Estimates from a network trained on simulations (not first-principles results).

We ran ML-r2SCAN on hexagonal Th2MoN3 (P63/mmc) and found that its electronic density of states at the Fermi level N(E_F) is 0.270 per eV per atom. We ran ML-HSE06 on tetragonal AuInF6 (P41212) and found that its estimated band gap in the presence of spin-orbit coupling is 4.15 eV. We ran ML-r2SCAN on hexagonal Mo2Tl3NaO8 (P63mc) and found that its estimated minimum direct band gap is 3.91 eV. We ran ML-r2SCAN on trigonal Bi2Cu6Mg3O20 (P3m1) and found that its magnitude of the spin polarization at the Fermi level is 33.4 %.